Machine-learning estimates for real and hypothetical materials (not calculations):

According to ML-r²SCAN+rVV10, Na₂CdTeS [P3m1, no. 156] (remark: without LO-TO splitting) has a highest phonon wavenumber at q = 0 (without LO–TO splitting) of 261 cm^-1.

At the ML-r2SCAN level, a (211)-oriented surface of BaGaAlSe₄ [I222, no. 23] shows a surface energy per unit area of 0.38 J m-2.

According to ML-r2SCAN, a (100)-oriented surface of CsTlGa₂S₄ [C2/c, no. 15] has a surface energy per unit area of 0.16 J m-2.

According to ML-r2SCAN, Y3CuO [Pm] has a shear modulus of elasticity of 36.2 GPa.

At the ML-r²SCAN+U level, K₂NaMnO₄ [Pbcn, no. 60] shows a shear modulus of elasticity of 19.5 GPa.

At the ML-r2SCAN level, Ra2CePdO6 [Fm-3m] shows an electron effective mass m* of 8.3 m0.

According to an ML model of a dielectric-dependent hybrid+SOC, the β-Al₀.₇₅In₀.₅Ga₀.₇₅O₃/β-AlGa₀.₅In₀.₅O₃ heterojunction, pseudomorphic on β-Al₀.₂₅Ga₁.₇₅O₃(010) (remark: this method failed a lab check) has a conduction band offset E_c(β-AlIn₀.₅Ga₀.₅O₃) − E_c(β-Al₀.₇₅In₀.₅Ga₀.₇₅O₃) of 0.08 eV.

At the ML-r2SCAN level, TiNbRu2 [Cmmm] shows an incompressibility of 239 GPa.

At the ML-HSE06+SOC level, the In₀.₁₂₅Ga₀.₈₇₅As₀.₃₁₂₅Sb₀.₆₈₇₅/AlAs heterojunction, pseudomorphic on In₀.₈₇₅Al₀.₁₂₅As(001) (remark: this method failed a lab check) shows a valence band offset E_v(In₀.₁₂₅Ga₀.₈₇₅As₀.₃₁₂₅Sb₀.₆₈₇₅) − E_v(AlAs) of 0.80 eV.

According to ML-r²SCAN+rVV10, a-W₀.₅₃Nb₀.₄₇O₂.₇₇ (remark: a learned potential made the glass) has a modulus of elasticity in tension of 42.0 GPa.

At the ML-r2SCAN level, a RhIn/GaN(101̄0) stack shows an interface energy of 1.65 J m-2.

According to ML-r2SCAN, a TiRe/H-terminated diamond(100) stack has an interface energy of 2.59 J m-2.